amorphous Zr43Sr24Ba20Hf13 oxide; ML-r2SCAN (remark: a learned potential made the glass); ε(0) 17.2
a-Nb18.5Zr6.4Mg4.8Si2.2O68.2; ML-r2SCAN (remark: a learned potential made the glass); ε(0) 19.7
a-Zr28.2Al4.5Ba2.1O65.2; ML-r2SCAN (remark: a learned potential made the glass); ε(0) 21.0
amorphous arsenic-phosphorus-selenium (56 at.% As, 7 at.% P and 37 at.% Se); ML-r2SCAN (remark: a learned potential made the glass); ε(0) 13.0
amorphous germanium-antimony-selenium (10 at.% Ge, 25 at.% Sb and 65 at.% Se); ML-r2SCAN (remark: a learned potential made the glass); ε(0) 17.6
a-Ti17.9Sc10.5Si6.7O64.9; ML-r2SCAN (remark: a learned potential made the glass); ε(0) 18.8
a-Al37.2Nb1.2La1.2O60.5; ML-r2SCAN (remark: a learned potential made the glass); ε(0) 9.6
amorphous Si47Al32Y21 oxide; ML-r2SCAN (remark: a learned potential made the glass); ε(0) 7.8
a-Si19.8Mg9.9Zr7O63.4; ML-r2SCAN (remark: a learned potential made the glass); ε(0) 8.1
a-Zn27.6Ga11.6Hf5.3O55.6; ML-r2SCAN (remark: a learned potential made the glass); ε(0) 13.5
amorphous potassium titanium zinc oxide (K0.53Ti0.36Zn0.11O1.095); ML-r2SCAN (remark: a learned potential made the glass); ε(0) 11.2
a-Zn27.3Ga15.9In2.3O54.5; ML-r2SCAN (remark: a learned potential made the glass); ε(0) 12.3